| crystal | space group | theory | directionally averaged tensile surface stress [N/m] |
|---|---|---|---|
| (100) AmAlO₃ surface | Pnma | ML-r²SCAN | 1.59 |